These calculated values have been blurred a little, so none is exact.

For reference, the approximate r²SCAN migration barrier for 3D diffusion for migration of the As interstitial in diamond-cubic C (q = -1) (remark: The program warned of excitonic_instability at the lowest form or on the highest hop, so an electronic state may not be the lowest; At the highest saddle the closed shell isn't the lowest electronic state; If the spin changes on the way, to 2 unpaired electrons, the barrier in r2SCAN could be as low as 7.31 eV; If the spin changes on the way, to 2 unpaired electrons, the barrier in HSE06 could be as low as 7.57 eV) is 8.24 eV.
This section concerns Pd migration by the interstitial mechanism in CaF2 (Fm-3m, fluorite-type, charge 0), whose migration barrier for 3D diffusion in approximate r²SCAN is 1.05 eV.
Entry for vacancy-assisted diffusion of substitutional Sn on Ga sites in zinc blende GaSb (q = -2): approximate HSE06 migration barrier for 3D diffusion = about 2.2 eV.
Based on approximate r²SCAN, the migration energy (Em) parallel to [0 0 1] for migration of the Cu interstitial in rutile TiO2 (q = +1) is estimated at about 0.01 eV.
Applied to B migration by the interstitial mechanism in InP (F-43m, zinc-blende, charge +1), approximate HSE06 gives the migration barrier for 3D diffusion as about 0.78 eV.
If approximate r²SCAN is used for C migration by the interstitial mechanism in SnO (P4/nmm, tetragonal, charge -2) (remark: In r2SCAN a form with the displaced host atom further from the guest, or the host further rearranged, lies up to 0.8 eV below the lowest compact form), the resulting barrier to migration along the (0 0 1) plane is 1.45 eV.
Q: What is the approximate HSE06 barrier to migration along the (0 0 1) plane for Fe migration by the interstitial mechanism in SiC (P63mc, 4H, charge +2) (remark: At the highest saddle the closed shell isn't the lowest electronic state; If the spin changes on the way, to 4 unpaired electrons, the barrier in r2SCAN could be as low as 2.48 eV; If the spin changes on the way, to 4 unpaired electrons, the barrier in HSE06 could be as low as 2.27 eV; If the spin changes on the way, to 2 unpaired electrons, the barrier in r2SCAN in the smaller cell could be as low as 2.63 eV)? A: 3.2 eV.
With exchange and correlation described by approximate HSE06, the migration energy (Em) parallel to [0 1 0] for migration of the H interstitial in ordered zinc blende InGaAs2 (q = +1) is 0.55 eV.
For migration of the Sb interstitial in rutile SnO2 (q = +3), approximate r²SCAN gives the migration energy (Em) parallel to [1 -1 0] as about 1.2 eV.
The approximate HSE06 functional places the barrier to migration along the (0 0 1) plane for migration of the Ar interstitial in bulk 2H-WSe2 (q = 0) (remark: r2SCAN's barrier changed by -0.32 eV from the smaller supercell to the larger, so it may not be converged in the cell's size) at 1.48 eV.
In this work, the migration energy (Em) parallel to [0 0 1] for migration of the Br interstitial in α-quartz SiO2 (q = +1) at the approximate r²SCAN level is 0.51 eV.
